Estimates, from a fitted model

Each compound, then its ML-estimated band-gap energy [electronvolts]
CdSi0.08Sn0.92P2 is 1.30
Al2Cd0.9Zn0.1Te4 is 2.33
NaYbP2S5.82N0.18 is 1.89
K2Dy1.8Ho0.2Ti3O10 is 3.34
MgHg3Sb2O9 is 2.78
CaZnAs2O7 is 4.71
GeSe0.8S0.2 is 1.25
SrC6N8 is 4.79